{"compound": "SnAg2Se2S", "space_group": "Cmc21, no. 36", "system": "magnesium on the tin site (Mg(Sn)), at the chemical potential limit most favorable to the defect", "method": "ML-r²SCAN+rVV10 with HSE06 band edges", "remark": "further charges may be stable", "defect formation energy at mid-gap [eV]": 1.50}
{"compound": "WMoTe2Se2", "space_group": "P-6m2", "system": "Nb on Mo's site, in the growth that favours it most", "method": "ML-r²SCAN+rVV10 with HSE06 band edges", "remark": "further charges may be stable", "defect formation energy at mid-gap [eV]": -0.08}
{"compound": "CuGaSeS", "space_group": "I212121", "system": "Mg on Ga's site", "method": "an ML model of the study of a defect (r²SCAN, against HSE06's band edges)", "remark": "further charges may be stable", "energy of formation of the defect with the Fermi energy at the gap centre, in the growth limit that favours it [eV]": 0.13}
{"compound": "AlGa7P8", "space_group": "F-43m, no. 216", "system": "magnesium on the aluminum site (Mg(Al)), at the chemical potential limit most favorable to the defect", "method": "ML-r²SCAN with HSE06 band edges", "remark": "further charges may be stable", "defect formation energy at mid-gap [eV]": 0.49}
{"compound": "Ba3SrO4", "space_group": "Cmmm", "system": "La on Ba's site, in the growth that favours it most", "method": "ML-r²SCAN with HSE06 band edges", "remark": "further charges may be stable", "defect formation energy at mid-gap [eV]": -1.92}
{"compound": "InAgTeS", "space_group": "Cc, no. 9", "system": "yttrium on the silver site (Y(Ag)), at the chemical potential limit most favorable to the defect", "method": "ML-r²SCAN+rVV10 with HSE06 band edges", "remark": "further charges may be stable", "defect formation energy at mid-gap [eV]": 2.09}
{"compound": "Sr3BaGe4O12", "space_group": "I4mm, no. 107", "system": "arsenic on the germanium site (As(Ge))", "method": "an ML model of the study of a defect (r²SCAN, against HSE06's band edges)", "remark": "further charges may be stable", "energy of formation of the defect with the Fermi energy at the gap centre, in the growth limit that favours it [eV]": -0.23}
{"compound": "Cd6Al4SrAs10", "space_group": "C2/c, no. 15", "system": "arsenic antisite on the aluminum site (As(Al)), at the chemical potential limit most favorable to the defect", "method": "ML-r²SCAN+rVV10 with HSE06 band edges", "remark": "further charges may be stable", "defect formation energy at mid-gap [eV]": 1.28}
{"compound": "Cd2As2O7 (cadmium pyroarsenate)", "space_group": "C2/c, no. 15", "system": "arsenic interstitial (As(i)), at the chemical potential limit most favorable to the defect", "method": "ML-r²SCAN with HSE06 band edges", "remark": "further charges may be stable", "defect formation energy at mid-gap [eV]": 1.63}
{"compound": "PrY3O6", "space_group": "R-3, no. 148", "system": "yttrium antisite on the praseodymium site (Y(Pr))", "method": "an ML model of the study of a defect (r²SCAN, against HSE06's band edges, with one trapped carrier's self-interaction removed)", "remark": "further charges may be stable", "energy of formation of the defect with the Fermi energy at the gap centre, in the growth limit that favours it [eV]": -0.22}
{"compound": "WZn2O4", "space_group": "C2/c, no. 15", "system": "zinc antisite on the tungsten site (Zn(W)), at the chemical potential limit most favorable to the defect", "method": "ML-r²SCAN with HSE06 band edges", "remark": "further charges may be stable", "defect formation energy at mid-gap [eV]": 2.47}
{"compound": "BaMoO4 (barium molybdate)", "space_group": "I41/a, no. 88", "system": "neodymium on the barium site (Nd(Ba)), at the chemical potential limit most favorable to the defect", "method": "ML-r²SCAN with HSE06 band edges", "remark": "further charges may be stable", "defect formation energy at mid-gap [eV]": -1.22}
{"compound": "AuAgBa4O6", "space_group": "Cmcm, no. 63", "system": "vacancy on the gold sublattice (V(Au)), at the chemical potential limit most favorable to the defect", "method": "ML-r²SCAN with HSE06 band edges", "remark": "further charges may be stable", "defect formation energy at mid-gap [eV]": 1.80}
{"compound": "BaCu2SnS4 (CBTS)", "space_group": "P3121, no. 152", "system": "silver at an interstitial site (Ag(i))", "method": "an ML model of the study of a defect (r²SCAN, against HSE06's band edges)", "remark": "further charges may be stable", "energy of formation of the defect with the Fermi energy at the gap centre, in the growth limit that favours it [eV]": 1.27}
{"compound": "MgBeSi2P4", "space_group": "I-4, no. 82", "system": "silicon antisite on the beryllium site (Si(Be)), at the chemical potential limit most favorable to the defect", "method": "ML-r²SCAN with HSE06 band edges", "remark": "further charges may be stable", "defect formation energy at mid-gap [eV]": 0.46}
{"compound": "SnSi2P4", "space_group": "I-42m, no. 121", "system": "hydrogen at an interstitial site (H(i))", "method": "an ML model of the study of a defect (r²SCAN+rVV10, against HSE06's band edges)", "remark": "further charges may be stable", "energy of formation of the defect with the Fermi energy at the gap centre, in the growth limit that favours it [eV]": 1.06}